Output of a DFT surrogate for real and hypothetical materials.

Within ML-r2SCAN+rVV10, a film of P2/c InTaO4 (11-1) on F-43m AlSb (110) (remark: this method failed a lab check) is found to have a W_sep of 1.0 J/m2.
Within ML-r2SCAN+U on a learned potential's paths, vacancy-mediated Sr self-diffusion in Mo3NiMg2Sr2O14 in P3 (ion charge: 2, path: the easiest) is found to have a diffusion barrier of 2.1 eV.
Cu2Pt4Sc3 in C2 was studied in ML-r2SCAN, where its Drude plasma energy ħΩ_p equals 3.5 eV.
Within ML-PBEsol, PaGe2In in Fm-3m is found to have an electrical resistivity at 300 K of 29 μΩ·cm.
FeTi/a-ZrO2 was studied in ML-r2SCAN (remark: a learned potential made the glass), where its work per unit area to separate the interface without relaxation equals 3.9 J/m2.
Within an ML model of a dielectric-dependent hybrid + SOC, LaAlO3/NaSbO3 on NdGaO3(001) (remark: this method failed a lab check) is found to have a conduction-band offset (second layer minus the first layer) of -2.7 eV.
Within ML-r2SCAN+rVV10, amorphous Ga62B31Si7 oxynitride with 50% N (remark: a learned potential made the glass) is found to have a mass density ρm of 4.2 g/cm^3.
Within an ML model of a dielectric-dependent hybrid + SOC, the β-AlxIn1−xGaO3 (x = 0.5)/β-AlGaO3 heterojunction (substrate: β-Al0.5Ga1.5O3(−201)) (remark: this method failed a lab check) is found to have a conduction-band offset (second layer minus the first layer) of 0.8 eV.